Machine-learning estimates, not calculations

4H-SiC, complex of Pt at the C position and Ti at the Si position by ML-predicted DFT-HSE06 (remark: shallow levels aren't counted) → (3+/2+) CTL above the VBM 0.1 eV
HfO2 [Pca21], Mg on Hf's site next to interstitial Li by estimated DFT-HSE06 (remark: shallow levels aren't counted) → (-/3-) CTL above the VBM 5.96 eV